At the ML-DFT-r2SCAN level, Sc₂V₃Al (R3̄m) shows an incompressibility of 85 GPa.